non-crystalline Nb0.63Ti0.27B0.05Al0.05O2.27 by ML-r2SCAN+rVV10 (remark: a learned potential made the glass) -> formation energy E_f -2.95 eV/atom
non-crystalline Nb0.53Si0.21La0.19Hf0.07O2.17 by ML-r2SCAN+rVV10 (remark: a learned potential made the glass) -> formation energy E_f -3.12 eV/atom
a-Co0.89B0.07Nb0.04 by ML-DFT-r2SCAN (remark: a learned potential made the glass) -> formation energy E_f 0.09 eV/atom
non-crystalline Ge0.5Te0.37S0.13 by ML-r2SCAN+rVV10 (remark: a learned potential made the glass) -> formation energy E_f 0.02 eV/atom
non-crystalline Te0.55Ge0.33As0.12 by ML-r2SCAN+rVV10 (remark: a learned potential made the glass) -> formation energy E_f 0.07 eV/atom
non-crystalline Zr0.45Nb0.38Ti0.17O2.19 by ML-r2SCAN+rVV10 (remark: a learned potential made the glass) -> formation energy E_f -3.28 eV/atom
non-crystalline Ta0.78Mg0.22Ox by ML-r2SCAN+rVV10 (remark: a learned potential made the glass) -> formation energy E_f -3.04 eV/atom
amorphous Si71B22Al7 oxide by ML-r2SCAN+rVV10 (remark: a learned potential made the glass) -> formation energy E_f -2.89 eV/atom